Task: estimate the ML-hybrid DFT (HSE06) result for amorphous Sb7Ga7S60Ge26 (remark: a learned potential made the glass).
Answer: estimated electronic band gap ignoring tail states 2.70 eV

Task: estimate the ML-r2SCAN+D3 result for a-S₈₂Si₁₃Ge₅ (remark: a learned potential made the glass).
Answer: estimated electronic band gap ignoring tail states 2.59 eV

Q: What does ML-hybrid DFT (HSE06) give for a-Si₀.₆₅Ta₀.₂₇Al₀.₀₈O₁.₃₂N₀.₅₁ (remark: a learned potential made the glass)?
A: The estimated Eg including tail states is 3.48 eV.

Q: What does ML-hybrid DFT (HSE06) give for amorphous Sb28Se49Te23 (remark: a learned potential made the glass)?
A: The estimated electronic band gap ignoring tail states is 1.31 eV.

Task: estimate the ML-hybrid DFT (HSE06) result for amorphous Si56Ta37Y7 oxynitride with 36% N (remark: a learned potential made the glass).
Answer: estimated Eg including tail states 3.40 eV

Task: estimate the ML-hybrid DFT (HSE06) result for a-Si₀.₇₁La₀.₂₉O₁.₆₇N₀.₁₃ (remark: a learned potential made the glass).
Answer: estimated Eg including tail states 5.09 eV

Q: What does ML-r2SCAN+D3 give for a-S₃₇Ge₃₀Te₂₀Si₁₃ (remark: a learned potential made the glass)?
A: The estimated electronic band gap ignoring tail states is 1.57 eV.

Q: What does ML-hybrid DFT (HSE06) give for a-Te₄₂Sb₃₁Ge₂₇ (remark: a learned potential made the glass)?
A: The estimated electronic band gap ignoring tail states is 1.17 eV.

Task: estimate the ML-r2SCAN+D3 result for a-Te₃₈S₃₆Ge₂₃As₃ (remark: a learned potential made the glass).
Answer: estimated electronic band gap ignoring tail states 1.34 eV

Q: What does ML-DFT (r2SCAN) give for amorphous La47Si40Au13 oxynitride with 20% N (remark: a learned potential made the glass)?
A: The estimated Eg including tail states is 3.06 eV.

Q: What does ML-hybrid DFT (HSE06) give for amorphous Sc₂O₃-doped SiO₂ (9.3 mol% Sc₂O₃) (remark: a learned potential made the glass)?
A: The estimated Eg including tail states is 5.84 eV.

Q: What does ML-hybrid DFT (HSE06) give for a-S₅₁As₁₉Ge₁₂Se₁₁Si₇ (remark: a learned potential made the glass)?
A: The estimated electronic band gap ignoring tail states is 2.84 eV.

Q: What does ML-hybrid DFT (HSE06) give for amorphous Ge29As36Si6Te29 (remark: a learned potential made the glass)?
A: The estimated electronic band gap ignoring tail states is 1.42 eV.

Task: estimate the ML-DFT (r2SCAN) result for a-Al₂O₃-SiO₂-Sc₂O₃ (31.9 mol% Al₂O₃ and 6.9 mol% Sc₂O₃, balance SiO₂) (remark: a learned potential made the glass).
Answer: estimated Eg including tail states 4.34 eV

Task: estimate the ML-r2SCAN+D3 result for a-Se₅₈Sb₂₆Si₁₆ (remark: a learned potential made the glass).
Answer: estimated electronic band gap ignoring tail states 1.77 eV

Q: What does ML-hybrid DFT (HSE06) give for a-Te₆₃Ge₂₃Sb₁₄ (remark: a learned potential made the glass)?
A: The estimated electronic band gap ignoring tail states is 1.19 eV.

Task: estimate the ML-DFT (r2SCAN) result for amorphous Ti47As28Y25 oxide (remark: a learned potential made the glass).
Answer: estimated Eg including tail states 3.14 eV

Task: estimate the ML-hybrid DFT (HSE06) result for amorphous MgO/Ta₂O₅-doped SiO₂ (12 mol% MgO and 9.3 mol% Ta₂O₅) (remark: a learned potential made the glass).
Answer: estimated Eg including tail states 5.03 eV

Task: estimate the ML-hybrid DFT (HSE06) result for amorphous Al90Mg10 oxide (remark: a learned potential made the glass).
Answer: estimated Eg including tail states 5.09 eV

Task: estimate the ML-DFT (r2SCAN) result for a-Al₂O₃-MgO-SiO₂ (35.1 mol% Al₂O₃ and 18.9 mol% SiO₂, balance MgO) (remark: a learned potential made the glass).
Answer: estimated Eg including tail states 3.95 eV

Task: estimate the ML-r2SCAN+D3 result for a-Se₆₇Te₁₉Ge₁₄ (remark: a learned potential made the glass).
Answer: estimated electronic band gap ignoring tail states 1.41 eV

Q: What does ML-DFT (r2SCAN) give for a-Si₀.₈₂Y₀.₁₈O₁.₄₄N₀.₃₂ (remark: a learned potential made the glass)?
A: The estimated Eg including tail states is 3.84 eV.

Q: What does ML-hybrid DFT (HSE06) give for a-Te₈₁Si₁₂As₇ (remark: a learned potential made the glass)?
A: The estimated electronic band gap ignoring tail states is 1.35 eV.

Q: What does ML-r2SCAN+D3 give for a-S₈₅Sb₈Ga₅Si₂ (remark: a learned potential made the glass)?
A: The estimated electronic band gap ignoring tail states is 1.75 eV.

Q: What does ML-hybrid DFT (HSE06) give for a-Se₃₃Ge₂₄Te₂₂Si₂₁ (remark: a learned potential made the glass)?
A: The estimated electronic band gap ignoring tail states is 1.85 eV.

Task: estimate the ML-hybrid DFT (HSE06) result for amorphous Si19As8Sb10Te44S19 (remark: a learned potential made the glass).
Answer: estimated electronic band gap ignoring tail states 1.86 eV

Q: What does ML-r2SCAN+D3 give for a-S₅₂Ge₄₈ (remark: a learned potential made the glass)?
A: The estimated electronic band gap ignoring tail states is 1.76 eV.

Task: estimate the ML-DFT (r2SCAN) result for a-Si₀.₈₃La₀.₁₇O₁.₃₅N₀.₃₈ (remark: a learned potential made the glass).
Answer: estimated Eg including tail states 3.51 eV

Q: What does ML-DFT (r2SCAN) give for a-Si₀.₆₈Al₀.₂₃Sr₀.₀₉O₁.₅₉N₀.₁₄ (remark: a learned potential made the glass)?
A: The estimated Eg including tail states is 4.03 eV.

Q: What does ML-DFT (r2SCAN) give for amorphous Ta40Si30Al25Y5 oxynitride with 17% N (remark: a learned potential made the glass)?
A: The estimated Eg including tail states is 2.96 eV.

Q: What does ML-hybrid DFT (HSE06) give for amorphous Si20Sb5Se41Te34 (remark: a learned potential made the glass)?
A: The estimated electronic band gap ignoring tail states is 1.94 eV.

Task: estimate the ML-hybrid DFT (HSE06) result for a-S₆₁Ge₂₃Si₁₆ (remark: a learned potential made the glass).
Answer: estimated electronic band gap ignoring tail states 2.97 eV